formula & functional & γ_int [J/m2] \\
\hline
ZrGa/AlGaAs₂(110) metal-semiconductor junction & ML-r2SCAN & 0.37 \\